Surrogate-model predictions

According to surrogate r2SCAN+rVV10, tetragonal Co₂B (101)/rhombohedral TlBiS₂ (10-14) (remark: this method failed a lab check: work of separation) has a work of separation of 1.88 J/m².